# Predictions of a model fitted to DFT (not simulated directly)

When a film of hexagonal GaN (10-10) on cubic BaSnO3 (100) is calculated with ML-r²SCAN+rVV10 with HSE06 band edges, the valence band offset (GaN relative to BaSnO3) is 1.25 eV.
When a film of orthorhombic PbZrO3 (001) on orthorhombic Cu3AsS4 (110) is calculated with ML-r²SCAN+rVV10 with HSE06 band edges, the valence band offset (PbZrO3 relative to Cu3AsS4) is -0.89 eV.
When I4/mmm Sr2ZnN2(001) on Fm-3m CdO(100) is calculated with ML-r²SCAN+rVV10 with HSE06 band edges, the valence band offset (Sr2ZnN2 relative to CdO) is 1.41 eV.
We ran ML-r²SCAN+rVV10 with HSE06 band edges on a film of tetragonal SmSF (001) on cubic CaF2 (111) (remark: 4f levels left out) and found that its valence band offset (SmSF relative to CaF2) is 3.87 eV.
We ran ML-r²SCAN+rVV10 with HSE06 band edges on a film of monoclinic ZnAs2 (100) on orthorhombic SiS2 (100), lattice match 4 and found that its valence band offset (ZnAs2 relative to SiS2) is 2.71 eV.
We ran ML-r²SCAN+rVV10 with HSE06 band edges on F-43m AlSb(110) on Cc Cu2GeSe3(010) and found that its valence band offset (AlSb relative to Cu2GeSe3) is -0.12 eV.
When P63/mmc K3P(0001) on Fm-3m Li2Se(110) is calculated with ML-r²SCAN+rVV10 with HSE06 band edges, the valence band offset (K3P relative to Li2Se) is 2.69 eV.
When a film of hexagonal BaAgSb (0001) on orthorhombic InPO4 (010) is calculated with ML-r²SCAN+rVV10 with HSE06 band edges, the valence band offset (BaAgSb relative to InPO4) is 4.02 eV.
We ran ML-r²SCAN+rVV10 with HSE06 band edges on a film of cubic CaS (100) on cubic CeO2 (110), lattice match 2 and found that its valence band offset (CaS relative to CeO2) is 1.76 eV.
We ran ML-r²SCAN+rVV10 with HSE06 band edges on a film of cubic ZnSe (110) on trigonal Ge2Sb2Te5 (0001) and found that its valence band offset (ZnSe relative to Ge2Sb2Te5) is -1.31 eV.
When a film of orthorhombic As2O5 (100) on cubic Si (110), lattice match 3 is calculated with ML-r²SCAN+rVV10 with HSE06 band edges, the valence band offset (As2O5 relative to Si) is -3.23 eV.
We ran ML-r²SCAN+rVV10 with HSE06 band edges on a film of cubic Na2O (111) on cubic PtAs2 (100) and found that its valence band offset (Na2O relative to PtAs2) is -0.44 eV.
When Fm-3m LiBr(100) on I-42d AgInS2(110) is calculated with ML-r²SCAN+rVV10 with HSE06 band edges, the valence band offset (LiBr relative to AgInS2) is -1.38 eV.
When Fm-3m RbCl(100) on F-43m AlP(110) is calculated with ML-r²SCAN+rVV10 with HSE06 band edges, the valence band offset (RbCl relative to AlP) is -2.51 eV.
When a film of 4H SiC (11-20) on monoclinic GaTe (20-1) is calculated with ML-r²SCAN+rVV10 with HSE06 band edges, the valence band offset (SiC relative to GaTe) is -0.72 eV.
When F-43m YNiSb(100) on Pnma SnSe(100) is calculated with ML-r²SCAN+rVV10 with HSE06 band edges, the valence band offset (YNiSb relative to SnSe) is 0.79 eV.
We ran ML-r²SCAN+rVV10 with HSE06 band edges on a film of SiC (111)B (F-43m) on tetragonal BiOBr (001) and found that its valence band offset (SiC relative to BiOBr) is 2.28 eV.
When C2/c LuNbO4(110) on F-43m BeS(100), fit 2 is calculated with ML-r²SCAN+rVV10 with HSE06 band edges, the valence band offset (LuNbO4 relative to BeS) is -2.28 eV.
When a film of cubic ZnSe (100) on tetragonal SrS2 (112), lattice match 3 is calculated with ML-r²SCAN+rVV10 with HSE06 band edges, the valence band offset (ZnSe relative to SrS2) is -0.32 eV.
When a film of orthorhombic CaMnO3 (001) on cubic SnTe (110), lattice match 2 is calculated with ML-r²SCAN+rVV10 with HSE06 band edges, the valence band offset (CaMnO3 relative to SnTe) is -2.52 eV.
When a film of cubic RbAu (110) on orthorhombic Sc2Se3 (001) is calculated with ML-r²SCAN+rVV10 with HSE06 band edges, the valence band offset (RbAu relative to Sc2Se3) is 0.70 eV.
When a film of rhombohedral Ba2NF (01-12) on tetragonal BaO2 (001) is calculated with ML-r²SCAN+rVV10 with HSE06 band edges, the valence band offset (Ba2NF relative to BaO2) is 2.58 eV.
We ran ML-r²SCAN+rVV10 with HSE06 band edges on a film of trigonal GaPO4 (0001) on monoclinic Y2Si2O7 (010) and found that its valence band offset (GaPO4 relative to Y2Si2O7) is -0.84 eV.
When a film of cubic NaBr (100) on cubic LiH (100) is calculated with ML-r²SCAN+rVV10 with HSE06 band edges, the valence band offset (NaBr relative to LiH) is -1.73 eV.
We ran ML-r²SCAN+rVV10 with HSE06 band edges on a film of rhombohedral CaPdF6 (01-12) on orthorhombic TiP2S6 (100) and found that its valence band offset (CaPdF6 relative to TiP2S6) is -2.93 eV.
We ran ML-r²SCAN+rVV10 with HSE06 band edges on P63/mmc GaSe(0001) on Ia-3 La2O3(110) and found that its valence band offset (GaSe relative to La2O3) is -0.04 eV.
When P63/mmc Li3P(0001) on I-4 ZnGa2S4(100) is calculated with ML-r²SCAN+rVV10 with HSE06 band edges, the valence band offset (Li3P relative to ZnGa2S4) is 2.79 eV.
When a film of tetragonal Si3Ge (110) [diamond structure (100)] on tetragonal SrTiN2 (001) is calculated with ML-r²SCAN+rVV10 with HSE06 band edges, the valence band offset (Si3Ge relative to SrTiN2) is 1.33 eV.
When a film of trigonal MgBr2 (0001) on monoclinic GdTaO4 (001) is calculated with ML-r²SCAN+rVV10 with HSE06 band edges (remark: 4f levels left out), the valence band offset (MgBr2 relative to GdTaO4) is 0.35 eV.
We ran ML-r²SCAN+rVV10 with HSE06 band edges on a film of cubic ZnCr2O4 (111) on hexagonal InN (10-10), lattice match 2 and found that its valence band offset (ZnCr2O4 relative to InN) is -0.73 eV.
We ran ML-r²SCAN+rVV10 with HSE06 band edges on Fddd RuGa2(001) on Pnma MoO3(100) and found that its valence band offset (RuGa2 relative to MoO3) is 3.03 eV.
When a film of cubic Rb2O (110) on cubic CsPbF3 (110) is calculated with ML-r²SCAN+rVV10 with HSE06 band edges, the valence band offset (Rb2O relative to CsPbF3) is 1.05 eV.